| compound | space group | theory | shear modulus [GPa] |
|---|---|---|---|
| Pt3Ru5Pd2Zn5Mg5 | P1, No. 1 | ML-r²SCAN | 66 |
| Pt4AlHf2NaS14 | P1, No. 1 | ML-r²SCAN | 16.8 |
| CuMgBaGe2 | P-4m2, No. 115 | ML-r²SCAN | 38.6 |
| SrIr4In6 | C2 | ML-r²SCAN | 37.0 |
| PuTaNi3 | P-62m | ML-r²SCAN | 59 |
| C22H32Cl2O5 | P1, No. 1 | ML-r2SCAN+rVV10 | 5.1 |
| RhCoP | P4/nmm, No. 129 | ML-r²SCAN | 90 |
| Bi4Ta2O11 | P-1 | ML-r²SCAN | 50 |
| CuBiTe | Pnma, No. 62 | ML-r2SCAN+rVV10 | 16.2 |
| Ba2SrSi3W3N12 | Cm, No. 8 | ML-r²SCAN | 47.8 |
| WCu3SeS3 | Cm, No. 8 | ML-r²SCAN | 22.0 |
| Eu3GaP3 | Cmce | ML-r2SCAN+rVV10 | 33.7 |
| Ac2InAu | C2/m, No. 12 | ML-r2SCAN+rVV10 | 19.6 |
| Cu2EuSb2 | P4/nmm, No. 129 | ML-r²SCAN | 24.9 |
| Sn6Ac3N11 | P-1, No. 2 | ML-r²SCAN | 53 |
| NiTeSe | C2/m, No. 12 | ML-r2SCAN+rVV10 | 22.5 |